Within ML-r2SCAN, amorphous Al76Ta24 oxide (remark: a learned potential made the glass) is found to have an estimated electronic band gap taking tail states into account of 3.92 eV.